ML-r2SCAN+rVV10 gives a-Ta₂₂.₄Al₄.₃La₄.₃O₆₈.₉ (remark: a learned potential made the glass) a mean coordination of the cations of 5.8.
ML-r2SCAN+rVV10 gives a-Sr₄₄.₅Y₄.₄O₅₁.₁ (remark: a learned potential made the glass) a mean coordination of the cations of 5.4.
ML-r2SCAN+rVV10 gives a-Ta₂₇.₁Y₂O₇₀.₈ (remark: a learned potential made the glass) a mean coordination of the cations of 5.7.
ML-r2SCAN+rVV10 gives a-Ta₁₈.₂Ti₇.₉Zr₄.₂O₆₉.₇ (remark: a learned potential made the glass) a mean coordination of the cations of 5.8.
ML-r2SCAN+rVV10 gives amorphous Al91Ta9 oxide (remark: a learned potential made the glass) a mean coordination of the cations of 4.7.
ML-r2SCAN+rVV10 predicts that a-Zn₂₆Sr₁₈Pb₆O₅₀ (remark: a learned potential made the glass) has a mean coordination of the cations of 4.6.
ML-r2SCAN+rVV10 predicts that amorphous Si50Sr50 oxynitride with 16% N (remark: a learned potential made the glass) has a mean coordination of the cations of 5.4.
ML-r2SCAN+rVV10 gives amorphous Ta42Ga32Ti26 oxide (remark: a learned potential made the glass) a mean coordination of the cations of 5.2.
ML-r2SCAN+rVV10 predicts that a-Hf₂₁.₇Y₁₂.₁B₁.₈O₆₄.₃ (remark: a learned potential made the glass) has a mean coordination of the cations of 6.3.
ML-r2SCAN+rVV10 gives a-Hf₃₄.₁Y₃.₁La₂O₃₀.₄N₃₀.₄ (remark: a learned potential made the glass) a mean coordination of the cations of 5.9.
ML-r2SCAN+rVV10 gives amorphous Sn71Al29 oxide (remark: a learned potential made the glass) a mean coordination of the cations of 5.6.
ML-r2SCAN+rVV10 predicts that a-Si₂₈.₉Sr₉.₃Al₆.₂O₁₃.₉N₄₁.₇ (remark: a learned potential made the glass) has a mean coordination of the cations of 4.6.
ML-r2SCAN+rVV10 gives a-Zn₁₃.₈Sn₁₃.₈Zr₇.₇In₃.₁O₆₁.₅ (remark: a learned potential made the glass) a mean coordination of the cations of 5.4.
ML-r2SCAN+rVV10 predicts that amorphous Ta94Y6 oxynitride with 50% N (remark: a learned potential made the glass) has a mean coordination of the cations of 5.4.
ML-r2SCAN+rVV10 predicts that a-Ge₁₅.₅₉Ti₉.₆₂Te₆.₉₇Nb₁O₆₆.₈₃ (remark: a learned potential made the glass) has a mean coordination of the cations of 4.5.
ML-r2SCAN+rVV10 predicts that a-Nb₂₃.₅Zr₅.₉O₇₀.₆ (remark: a learned potential made the glass) has a mean coordination of the cations of 5.8.
ML-r2SCAN+rVV10 predicts that a-La₂₂.₈Y₁₃Ti₂.₄Te₁.₂O₆₀.₇ (remark: a learned potential made the glass) has a mean coordination of the cations of 6.2.
ML-r2SCAN+rVV10 predicts that amorphous As70Al30 oxide (remark: a learned potential made the glass) has a mean coordination of the cations of 4.3.
ML-r2SCAN+rVV10 gives amorphous Zr46Te38Ba16 oxide (remark: a learned potential made the glass) a mean coordination of the cations of 5.6.
ML-r2SCAN+rVV10 predicts that a-Ge₁₅.₈Zn₁₀W₆.₉Si₁.₇O₆₅.₆ (remark: a learned potential made the glass) has a mean coordination of the cations of 4.4.
ML-r2SCAN+rVV10 gives a-B₂₅.₃Al₈.₆Ti₅.₁O₆₁ (remark: a learned potential made the glass) a mean coordination of the cations of 3.6.
ML-r2SCAN+rVV10 gives a-Al₃₁.₃Ga₁₆.₁O₁₅.₂N₃₇.₃ (remark: a learned potential made the glass) a mean coordination of the cations of 4.2.
ML-r2SCAN+rVV10 gives a-Ta₁₃.₂La₁₀.₉Si₈.₉O₆₇.₁ (remark: a learned potential made the glass) a mean coordination of the cations of 5.8.
ML-r2SCAN+rVV10 gives a-Hf₂₂.₄Y₁₃.₁O₆₄.₅ (remark: a learned potential made the glass) a mean coordination of the cations of 6.4.
ML-r2SCAN+rVV10 predicts that a-Si₂₆.₁Al₅Y₄.₇O₅₉.₁N₅.₁ (remark: a learned potential made the glass) has a mean coordination of the cations of 4.3.
ML-r2SCAN+rVV10 predicts that amorphous Bi48Ba35Mg17 oxide (remark: a learned potential made the glass) has a mean coordination of the cations of 5.0.
ML-r2SCAN+rVV10 gives amorphous Ta63Bi37 oxide (remark: a learned potential made the glass) a mean coordination of the cations of 5.7.
ML-r2SCAN+rVV10 gives a-ITZO (Zn:In:Sn = 69:21:10) (remark: a learned potential made the glass) a mean coordination of the cations of 4.7.
ML-r2SCAN+rVV10 predicts that a-Hf₁₀.₃Te₁₀.₃Zr₈.₂Al₅.₅O₆₅.₈ (remark: a learned potential made the glass) has a mean coordination of the cations of 5.4.
ML-r2SCAN+rVV10 predicts that amorphous Pb43Ta33Ga24 oxide (remark: a learned potential made the glass) has a mean coordination of the cations of 5.1.
ML-r2SCAN+rVV10 gives a-Si₃₇.₈Mg₂O₂₅.₃N₃₄.₉ (remark: a learned potential made the glass) a mean coordination of the cations of 4.0.
ML-r2SCAN+rVV10 gives a-Ti₁₃Nb₁₂.₃B₇.₁O₆₇.₅ (remark: a learned potential made the glass) a mean coordination of the cations of 5.1.